A fitted model's guesses for known or invented materials (not first-principles results)

Crystal  Theory  Remark  Conduction band offset (barrier for electrons) [eV]
film of amorphous GaAlO3 on GaN  ML-r2SCAN with hybrid band edges  a learned potential made the glass; this method failed a lab check  1.29